Neither calculated nor measured, every value below is a machine-learned model's estimate of what the named method would find. Some random noise has been added.

With exchange and correlation described by ML-r2SCAN+rVV10, the impurity-modified work of separation for TiN(001)/Hf-ended orthorhombic perovskite-type SrHfO3(101) with 4.5e14 atoms/cm² of O between film and substrate (remark: this method failed a lab check: a work of adhesion's change between two substrates) is about 1.4 J/m².
Based on ML-r2SCAN, the work of adhesion (energy per area to part the interface into relaxed surfaces, leaving the impurity where the energy is lower) for Ir(001) on Li2SiO3(100) (lithium metasilicate structure) with 8.7 F atoms per square nanometre between them (remark: not checked against measurements) is estimated at about 0.32 J/m².
The ML-r2SCAN+rVV10 data give the impurity-modified work of separation for the Pb(111)/B-ended aluminium diboride-type TaB2(0001) stack with Mn at a coverage of 1/4 ML between the layers (remark: this method has passed no lab check, and failed one on pairs that react) as 1.95 J/m2.
Evaluating the impurity-modified work of separation for the interface between Y(0001) and TaN(10-11) (ε-TaN structure) containing 2.9 atoms of B per square nanometre (remark: this method has passed no lab check, and failed one on pairs that react) with ML-r2SCAN+rVV10 gives about 3.7 J/m2.
Entry for Au(111) bonded to rhombohedral trifluoride-type AlF3(11-20) with 12.3 atoms/nm² of B in between (remark: not checked against measurements): ML-r2SCAN work of separation (relaxed separated slabs minus the joined interface, per unit area, with the impurity on its preferred side) = 0.0 J/m².
Here the relaxed film-substrate work of separation for an overlayer of Ga(010) on bixbyite-type Y2O3(110) with C at 3/4 monolayer coverage at the buried interface (remark: not checked against measurements) is given by ML-r2SCAN as about 0.8 J/m².
At the ML-r2SCAN level, the work of separation (relaxed separated slabs minus the joined interface, per unit area, with the impurity on its preferred side) for Pt(111) bonded to corundum-type Al2O3(11-20) with 1/3 ML of Cr in between (remark: not checked against measurements) is 0.9 J/m².
Turning to the Au(111)-on-VC(001) (rock salt structure) interface carrying Cr at 4.7 atoms per nm² (remark: this method has passed no lab check, and failed one on pairs that react), the ML-r2SCAN+rVV10 work of adhesion (energy per area to part the interface into relaxed surfaces, leaving the impurity where the energy is lower) amounts to about 2.7 J/m2.
For a system consisting of Sn(100) deposited over 4.6 atoms/nm² of S on W-ended WC(0001) (tungsten carbide structure) (remark: this method has passed no lab check, and failed one on pairs that react), the ML-r2SCAN+rVV10 relaxed separation energy per unit area is 1.2 J/m².
For a system consisting of Ru(0001) on Al2SiO5(001) (andalusite structure) with N at 4.9 atoms per nm² between them (remark: not checked against measurements), the ML-r2SCAN work of separation (relaxed, with the impurity staying on whichever surface gives the lower energy) is about 0.68 J/m2.
[ML-r2SCAN+rVV10] The impurity-modified work of separation for In(101) bonded to Sr-ended cubic perovskite-type SrVO3(001) with 1.4e15 atoms/cm² of H in between (remark: this method has passed no lab check, and failed one on pairs that react) is about 0.4 J/m².
Density functional theory with ML-r2SCAN puts the relaxed work of separation (impurity left on the energetically preferred surface) for an overlayer of Au(111) on Co-ended CoSi(111) (FeSi structure) with Cl at 0.62 monolayer coverage at the buried interface (remark: not checked against measurements) at about 0.11 J/m².
The ML-r2SCAN data give the work of adhesion (energy per area to part the interface into relaxed surfaces, leaving the impurity where the energy is lower) for AgMg(110) deposited over F at a coverage of 0.50 ML on Si-ended 312 MAX-type Ti3SiC2(0001) (remark: not checked against measurements) as 0.3 J/m².
Question: For W(110)/Al2SiO5(001) (andalusite structure) with H at an areal density of 9.8 nm^-2 between film and substrate (remark: this method failed a lab check: a work of adhesion's change between two substrates), what is the interfacial work of separation in ML-r2SCAN+rVV10? Answer: about 1.1 J/m2.
Checked the ML-r2SCAN work of separation (relaxed, with the impurity staying on whichever surface gives the lower energy) for Cu(111) on LiF(110) (rock salt structure) with 4.5 O atoms per square nanometre between them (remark: not checked against measurements) and got about 0.4 J/m².
At the ML-r2SCAN+rVV10 level, the work of adhesion (energy per area to part the interface into relaxed surfaces, leaving the impurity where the energy is lower) for V(110) on Y2O3(110) (bixbyite structure) with 11.4 Si atoms per square nanometre where the two meet (remark: this method failed a lab check: a work of adhesion's change between two substrates) is about 1.62 J/m2.
Based on ML-r2SCAN, the separation energy per unit area (after relaxation, impurity kept on the side that minimizes the energy) for the interface between Bi(0001) and wurtzite-type AlN(10-10) containing 8.3e14 O atoms per square centimetre (remark: not checked against measurements) is estimated at 1.2 J/m2.
